Neural-network predictions for materials that may not exist (not first-principles results).

orthorhombic NiSb2(110)/orthorhombic Ba2ZnSb2(010)
functional: ML-r2SCAN+rVV10
shortest interatomic distance across the interface: 2.84 Å

orthorhombic Na2S5(011)/cubic GaAs(110)
functional: ML-r2SCAN+rVV10
shortest interatomic distance across the interface: 2.33 Å